Estimates, from a fitted model

# ML-estimated index of refraction; ML-estimated tensile modulus [GPa]
Ba5HoTi6NbO21: 2.26, 168
CaZnPF: 2.61, 103
EuBr3 (europium(III) bromide): 2.08, 28.8
Rb2Cd2Se3O12 [P213, No. 198]: 1.65, 46.0
Ca2Li2Mo3Se12: 2.87, 31.9
(NH4)2ZnCl4 [P4/mmm, No. 123]: 1.62, 24.8
PHO [Cc, No. 9]: 1.64, 18.0
Li2AlB5H8O14: 1.54, 70